Surrogate-model predictions

We ran ML-HSE06 on the magnesium–vacancy complex (Mg<sub>Ga</sub>–Vac<sub>Ga</sub>) in wurtzite GaN (P6<sub>3</sub>mc) and found that its association energy (positive if bound) for Mg<sub>Ga</sub><sup>-1</sup> + Vac<sub>Ga</sub><sup>0</sup> ⇌ (Mg<sub>Ga</sub>-Vac<sub>Ga</sub>)<sup>-1</sup> is 0.03 eV. We ran surrogate HSE06 on the phosphorus–strontium complex (P<sub>O</sub>–Sr<sub>Hf</sub>) in ferroelectric orthorhombic HfO<sub>2</sub> and found that its association energy (positive if bound) for P<sub>O</sub><sup>+3</sup> + Sr<sub>Hf</sub><sup>-2</sup> ⇌ (P<sub>O</sub>-Sr<sub>Hf</sub>)<sup>+1</sup> is 1.8 eV. When P on Al's site next to interstitial Li in rhombohedral LaAlO3 (R-3c) is calculated with estimated HSE06 (remark: shallow levels aren't counted), the (0/-1) defect level above the top of the valence band is 5.21 eV. We ran estimated HSE06 on the arsenic–vacancy complex (As<sub>O</sub>–Vac<sub>O</sub>) in monoclinic ZrO<sub>2</sub> (remark: shallow levels aren't counted) and found that its (+3/+1) defect level above the top of the valence band is 2.09 eV. We ran ML-HSE06 on La on Hf's site next to Sc on Zr's site in HfZrO4 (Pc) (an ordered alloy) and found that its association energy (positive if bound) for neutral defects is 0.96 eV. When the nitrogen–sodium complex (N<sub>As</sub>–Na<sub>i</sub>) in CuAu-I ordered InGaAs<sub>2</sub> (P-4m2) (ordered alloy phase) is calculated with ML-HSE06, the association energy (positive if bound) for N<sub>As</sub><sup>0</sup> + Na<sub>i</sub><sup>+1</sup> + 2 e⁻ ⇌ (N<sub>As</sub>-Na<sub>i</sub>)<sup>-1</sup> is -0.04 eV. When the gallium–silicon complex (Ga<sub>S</sub>–Si<sub>Mo</sub>) in molybdenite (MoS<sub>2</sub>) (P6<sub>3</sub>/mmc) is calculated with estimated HSE06 (remark: shallow levels aren't counted), the (0/-1) defect level above the top of the valence band is 0.31 eV. When Fe on Sr's site next to P on Sr's site in tetragonal SrTiO3 (I4/mcm) is calculated with ML-predicted HSE06 (remark: shallow levels aren't counted), the (0/-1) defect level above the top of the valence band is 3.09 eV. When Nb<sub>i</sub> migration in hexagonal La<sub>2</sub>O<sub>3</sub> (P-3m1) (triply positive) is calculated with estimated HSE06, the migration barrier is 1.79 eV. When Ag<sub>i</sub> migration in wurtzite ZnO (P6<sub>3</sub>mc) (doubly positive) is calculated with surrogate r²SCAN, the migration barrier is 0.5 eV. We ran ML-r²SCAN on Mo<sub>i</sub> migration in rutile SnO<sub>2</sub> (P4<sub>2</sub>/mnm) (net charge +4) and found that its migration barrier is 1.42 eV. When the oxygen–tungsten complex (O<sub>P</sub>–W<sub>Ga</sub>) in zinc-blende GaP (F-43m) is calculated with ML-HSE06, the association energy (positive if bound) for O<sub>P</sub><sup>+1</sup> + W<sub>Ga</sub><sup>+1</sup> ⇌ (O<sub>P</sub>-W<sub>Ga</sub>)<sup>+2</sup> is 0.3 eV. We ran ML-predicted r²SCAN on Re migration by the interstitial mechanism in Al2O3 (R-3c) (corundum, charge +1) and found that its migration barrier is 3.52 eV. When the boron–ruthenium complex (B<sub>Si</sub>–Ru<sub>Si</sub>) in 4H-SiC (P6<sub>3</sub>mc) is calculated with ML-HSE06, the association energy (positive if bound) for B<sub>Si</sub><sup>-1</sup> + Ru<sub>Si</sub><sup>0</sup> ⇌ (B<sub>Si</sub>-Ru<sub>Si</sub>)<sup>-1</sup> is 0.21 eV. We ran ML-predicted HSE06 on the tantalum–chromium complex (Ta<sub>Si</sub>–Cr<sub>i</sub>) in β-Si<sub>3</sub>N<sub>4</sub> (P6<sub>3</sub>/m) and found that its association energy (positive if bound) for Ta<sub>Si</sub><sup>+1</sup> + Cr<sub>i</sub><sup>+2</sup> ⇌ (Ta<sub>Si</sub>-Cr<sub>i</sub>)<sup>+3</sup> is -0.84 eV. We ran surrogate HSE06 on the aluminum–yttrium complex (Al<sub>Ti</sub>–Y<sub>Ti</sub>) in anatase (TiO<sub>2</sub>) and found that its association energy (positive if bound) for Al<sub>Ti</sub><sup>-1</sup> + Y<sub>Ti</sub><sup>+1</sup> ⇌ (Al<sub>Ti</sub>-Y<sub>Ti</sub>)<sup>0</sup> is 0.7 eV.